Please note that all values here are machine-learned estimates of the indicated method's results, not actual calculations or measurements. Some random noise has been added.

System: an extra Mn atom between lattice sites next to a single Be atom replacing La in La2O3 (P-3m1) (remark: all defects neutral); functional: estimated HSE06; defect-pair binding energy: 5.51 eV.
The predicted binding energy for a pair of adjacent defects in ZnO (P63mc) comprising a single Ca atom replacing Zn and the C_O substitutional defect (remark: all defects neutral), using estimated HSE06, is -0.07 eV.
According to estimated r2SCAN, the film-substrate work of separation (including relaxation, with the impurity remaining on the surface where it is more stable) for Pt(001) on zircon-type ZrSiO4(100) with an amount of Al equivalent to 1.27 ML between them (remark: not checked against measurements) equals 1.2 J/m².
Note on a film of Ag(111) on rutile-type IrO2(100) with a sheet density of 1.1e15 N atoms per cm² at the interface (remark: this method has passed no lab check, and failed one on pairs that react): separation energy per unit area (after relaxation, impurity kept on the side that minimizes the energy) with estimated r2SCAN+rVV10 is 0.3 J/m².
